Machine-learning estimates for materials that may not exist (not first-principles results):

With ML-HSE06 with spin–orbit coupling, we obtain for an AlAs$_{1-x}$P$_x$ (x = 0.625)/In$_x$Al$_{1-x}$P (x = 0.5) heterostructure, strained to In$_{0.4375}$Al$_{0.5625}$As$_{0.4375}$P$_{0.5625}$ (001) (remark: this method failed a lab check) an electron barrier from the first layer into the second of 0.3 eV.